These calculated values have been blurred a little, so none is exact

| Crystal | Space group | Case | Theory | Remark | Result |
|---|---|---|---|---|---|
| monoclinic HfZrO4 | Pc | complex formed by yttrium at the hafnium position and tantalum at the hafnium position, compositionally ordered alloy | approximate HSE06 | some electrons of Ta_Hf–Y_Hf(-4) may be the host's own; some electrons of Ta_Hf–Y_Hf(-5) may be the host's own; Ta_Hf–Y_Hf(-5) may not be converged | transition level above valence band (-4/-5) 5.7 eV |
| InGaZnO4 | P2/m | F on O's site next to N on O's site, an ordered alloy | approximate HSE06 | F_O–N_O(+4) may not be converged | transition level above valence band (+4/+3) -0.5 eV |
| low quartz (SiO2) | - | complex formed by fluorine at the oxygen position and arsenic at the silicon position | approximate HSE06 | - | transition level above valence band (+2/0) 1.88 eV |
| monoclinic HfO2 | P21/c | N on O's site next to Ti on Hf's site | approximate HSE06 | - | transition level above valence band (-1/-2) 4.31 eV |
| corundum (Al2O3) | - | complex formed by lanthanum at the aluminum position and gallium at the aluminum position | approximate HSE06 | - | transition level above valence band (+1/0) 0.93 eV |
| beta-Si3N4 | P63/m | complex formed by oxygen in an interstitial position and phosphorus at the silicon position | approximate HSE06 | - | transition level above valence band (+1/0) 1.19 eV |
| cubic Sc2O3 | - | oxygen divacancy | approximate HSE06 | - | transition level above valence band (+1/0) 5.32 eV |